Estimates for ideal, clean interfaces

We ran surrogate r2SCAN+rVV10 on AgMg(110) on Ca-ended CaSnO3(010) (orthorhombic perovskite structure) (remark: this method failed a lab check: a work of adhesion's change between two substrates) and found that its work of separation is 1.08 J m-2.

When B2 NdHg (110)/orthorhombic perovskite LaCrO3 (100) is calculated with surrogate r2SCAN+rVV10 (remark: this method failed a lab check: work of separation), the work of separation is 2.17 J m-2.

We ran surrogate r2SCAN+rVV10 on hexagonal Hf (0001)/hexagonal WC (10-10) and found that its work of separation is 5.67 J m-2.

We ran surrogate r2SCAN+rVV10 on P-3m1 Sc2C(01-11) on R-3m Bi(0001) and found that its work of separation is 0.94 J m-2.

We ran surrogate r2SCAN+rVV10 on P63/mmc Ti3Al(10-10) on P63/mmc Pm(0001) and found that its work of separation is 2.86 J m-2.

We ran surrogate r2SCAN+rVV10 on B2 TmTl (100)/bct In (101) and found that its work of separation is 2.09 J m-2.

When tetragonal V3B2 (100)/cubic Fe (100) is calculated with surrogate r2SCAN+rVV10, the work of separation is 5.92 J m-2.

When Fm-3m Ir(110) on P3221 SiO2(01-11) is calculated with surrogate r2SCAN+rVV10 (remark: this method failed a lab check: work of separation), the work of separation is 1.76 J m-2.

When δ-TaNi3 (001)/cubic SrTiO3 (110) is calculated with surrogate r2SCAN+rVV10 (remark: this method failed a lab check: work of separation), the work of separation is 1.58 J m-2.

We ran surrogate r2SCAN+rVV10 on Im-3m W(110) on P6/mmm ThIr5(10-10) and found that its work of separation is 5.2 J m-2.

We ran surrogate r2SCAN+rVV10 on body-centered cubic Na (110)/rhombohedral TlBiTe2 (10-14) (remark: this method failed a lab check: work of separation) and found that its work of separation is 0.91 J m-2.

We ran surrogate r2SCAN+rVV10 on orthorhombic Pd3S (111)/tetragonal Mn2Au (001) and found that its work of separation is 3.25 J m-2.

When body-centered cubic Ra (100)/tetragonal AgYTe2 (001) is calculated with surrogate r2SCAN+rVV10 (remark: this method failed a lab check: work of separation), the work of separation is 0.79 J m-2.

When CuAu-I-type MnPt (110)/hcp Er (10-10) is calculated with surrogate r2SCAN+rVV10, the work of separation is 3.48 J m-2.

When rhombohedral NiS (10-11)/hexagonal close-packed Os (10-11) is calculated with surrogate r2SCAN+rVV10, the work of separation is 3.36 J m-2.

We ran surrogate r2SCAN+rVV10 on orthorhombic BaMgF4 (010)/tetragonal ZnGa2Te4 (100) and found that its work of separation is 0.17 J m-2.